Read every value below as a machine-learned estimate of what the stated method would give, not as a calculation or measurement. Some random noise has been added.

Note that the ML-estimated HSE06 defect binding energy (pair and separate parts all uncharged, positive means bound) for Li at an interstitial site and one Cu atom in place of a host Sn atom on neighbouring sites in SnO2 is 2.65 eV.
Next is an interstitial Sc atom at an interface site in the Na/Ge(110) stack (remark: an idealized interface), where ML-estimated r2SCAN puts the segregation energy per atom (most stable interface position minus a position inside the semiconductor) at about -2.52 eV.
Q: What is the ML-estimated HSE06 defect-defect binding energy for interstitial Na directly beside Mg substituting for Ga in GaP (F-43m) (remark: all defects neutral)? A: 2.5 eV.
In this work, the segregation energy (best interface site versus semiconductor bulk, negative values favour pile-up) for interstitial Al at the V3Ge/Si(111) interface (remark: an idealized interface) at the ML-estimated r2SCAN level is about -3.0 eV.
